To the reader: each result here is what a machine-learned model estimates the named functional would give, not a calculation or measurement. Some random noise has been added.

If you need the bulk-to-interface transfer energy (dopant energy at the best interface site minus that in the semiconductor) for one selenium atom in place of a host Si atom at the buried interface of ScNiSi-covered silicon (111) (remark: an idealized interface), ML-estimated r²SCAN gives -2.4 eV.
For the complex binding energy for neutral pair from neutral constituents (energy cost of separating the pair) of the (Au<sub>i</sub>–Mg<sub>Si</sub>) defect complex in β-Si<sub>3</sub>N<sub>4</sub>, ML-estimated HSE yields 2.1 eV.
The predicted segregation energy per dopant atom for the Au_i defect at the plane of contact between magnesium (hcp) and silicon (110) (remark: an idealized interface), using ML-estimated r²SCAN, is about -3.5 eV.
For reference, the ML-estimated HSE binding energy (positive if they attract) (between neutral defects) for a pair made of lithium in an interstitial position and molybdenum at a substitutional site in diamond cubic silicon (Fd3̄m) is 1.47 eV.
